Approximate values from a learned model for known or invented materials

ML-HSE06 hybrid DFT run on CsMgInCl6 (P312), (0001)-oriented surface, from the bulk band edges finished: E_vac − E_VBM = 6.9 eV
ML-r2SCAN meta-GGA run on Na2Si2S5 (Cmcm), (112)-oriented surface, from the bulk band edges finished: E_vac − E_VBM = 6.1 eV
ML-HSE06 hybrid DFT run on Tl3In3S10 (P-1), (11-1)-oriented surface, from the bulk band edges finished: E_vac − E_VBM = 5.6 eV
ML-r2SCAN meta-GGA run on Li7VAs4 (C2/c), (100)-oriented surface, from the bulk band edges finished: E_vac − E_VBM = 3.8 eV
ML-r²SCAN+rVV10 run on SrMg2Sb2 (I4/mmm), (110)-oriented surface, from the bulk band edges finished: E_vac − E_VBM = 3.9 eV
ML-HSE06 hybrid DFT run on Na5ICl4 (R-3m), (0001) surface, from the bulk band edges finished: E_vac − E_VBM = 6.7 eV
ML-r2SCAN meta-GGA run on CaMgZr2O6 (P-1), (101) surface, from the bulk band edges finished: E_vac − E_VBM = 6.4 eV
ML-HSE06 hybrid DFT run on Lu2GaHSeO4 (P-1), (010)-oriented surface, from the bulk band edges finished: E_vac − E_VBM = 5.3 eV
ML-r²SCAN+rVV10 run on Cs2HgBr4 (P21/m), (001) surface, from the bulk band edges finished: E_vac − E_VBM = 5.8 eV
ML-HSE06 hybrid DFT run on TiBaS3 (Pnma), (100)-oriented surface, from the bulk band edges finished: E_vac − E_VBM = 6.1 eV
ML-r2SCAN meta-GGA run on SrWO4 (P2/c), (102)-oriented surface, from the bulk band edges finished: E_vac − E_VBM = 7.4 eV
ML-r2SCAN meta-GGA run on Sc3MnAlS7 (P63), (10-10) surface, from the bulk band edges finished: E_vac − E_VBM = 5.6 eV